Predictions of a model fitted to DFT.

ML-hybrid DFT (HSE06) predicts that interstitial Si in ZrSi5N8 [P-1] (remark: further charges may be stable) has a transition level above valence band (+1/0) of 3.1 eV.

ML-r²SCAN with HSE06 band edges gives interstitial Sn in orthorhombic CaSnSr [Pnma, No. 62] (remark: further charges may be stable) a transition level above valence band (+1/0) of 0.3 eV.

ML-hybrid DFT (HSE06) predicts that a Sc-on-Li antisite defect in trigonal LiS2Sc [P3m1, No. 156] (remark: further charges may be stable) has a transition level above valence band (+1/0) of 2.8 eV.

ML-r²SCAN+rVV10 with HSE06 band edges gives a Br vacancy in orthorhombic tungsten dioxydibromide (WO2Br2) [Pmc2_1, No. 26] (remark: further charges may be stable) a transition level above valence band (+1/0) of 1.8 eV.

ML-DD-RSH-CAM predicts that an O vacancy in cubic zinc gallate (ZnGa2O4) [Fd-3m, No. 227] (remark: further charges may be stable) has a transition level above valence band (+1/0) of 4.2 eV.

ML-DD-RSH-CAM gives a Ti-on-Hf substitution in monoclinic Ge2HfO6 [C2/c, No. 15] (remark: further charges may be stable) a transition level above valence band (+1/0) of 1.9 eV.

ML-r²SCAN with HSE06 band edges predicts that a N-on-O substitution in rhombohedral tricalcium tungstate (Ca3WO6) [R-3, No. 148] (remark: further charges may be stable) has a transition level above valence band (+1/0) of 1.7 eV.

ML-hybrid DFT (HSE06) gives a Pb-on-Tl substitution in orthorhombic thallium formate (TlHCO2) [Pnna, No. 52] (remark: further charges may be stable) a transition level above valence band (+1/0) of 3.5 eV.

ML-r²SCAN with HSE06 band edges predicts that a Nb-on-Ti substitution in tetragonal BaN2Ti [P4/nmm, No. 129] (remark: further charges may be stable) has a transition level above valence band (+1/0) of 1.9 eV.

ML-hybrid DFT (HSE06) gives an O-on-F substitution in cubic potassium magnesium fluoride (KMgF3) [Pm-3m, No. 221] (remark: further charges may be stable) a transition level above valence band (+1/0) of 1.6 eV.

ML-hybrid DFT (HSE06) gives a F-on-Te substitution in tetragonal DyTe4Tl [P4/nbm, No. 125] (remark: further charges may be stable; 4f levels left out) a transition level above valence band (+1/0) of 0.0 eV.

ML-hybrid DFT (HSE06) gives Al on O's site in YAlO3 [Imma] (remark: further charges may be stable) a transition level above valence band (+1/0) of 4.4 eV.